A fitted model's guesses for possibly hypothetical materials

[ML-r²SCAN+rVV10] indium monoselenide (0001) [P6₃/mmc]/zinc oxide (101̄0) junction (remark: this method failed a lab check): work of separation per unit area = 0.4 J m⁻²
[ML-r²SCAN+rVV10 with HSE06 band edges] hafnium(101̄0)/hexagonal cadmium sulfide (101̄0) interface (remark: this method failed a lab check): Schottky barrier to the conduction band = 0.1 eV
[ML-r²SCAN+rVV10] melt-quenched amorphous zinc tin zirconium silicon oxide (Zn₀.₄₄Sn₀.₃₂Zr₀.₁₃Si₀.₁₁O₁.₅₆) (remark: a learned potential made the glass): energy of formation = -2.1 eV atom⁻¹
[ML-HSE06 on a learned potential's paths] tetragonal Cu₂InGaS₄ in I4̄, #82, interstitial Cu (Cuᵢ) diffusion, ion charge: 1, path: the easiest: activation energy for migration = 0.1 eV
[an ML model of a dielectric-dependent hybrid with spin–orbit coupling] interface of PbZr₀.₇₅Sn₀.₂₅O₃ with BiLuO₃, pseudomorphic on CaZr₀.₇₅Ti₀.₂₅O₃(001) (remark: this method failed a lab check): valence-band offset (PbZr₀.₇₅Sn₀.₂₅O₃ minus BiLuO₃) = -0.4 eV
[ML-DFT-r2SCAN] cubic Li₂₃Ca₆V₃P₁₆ in I4̄3m, #217, (100) face: surface energy σ = 0.8 J m⁻²
[ML-DFT-r2SCAN] trigonal Cr₃NiSb₄ in P3̄m1, #164: intraband plasma frequency = 3.4 eV
[ML-DFT-HSE06] Ga2SeS in P3m1: high-frequency relative permittivity = 6.2